Mg5CoGa (C2/c) / ML-r2SCAN / ħω_p (max) 3.67 eV